Estimates, from a fitted model

compound | ML-estimated hardness [gigapascals]
AgGaNb₆V₂: 6.5
AuBCu₅Sc₂: 5.8
K0.5Cs0.5Br: 0.11
LuNi12: 3.2
AgBr₃EuGd: 1.2
C₂Rh₂Sr: 6.8
BBe12: 12
Cs2Ge2O5: 3.1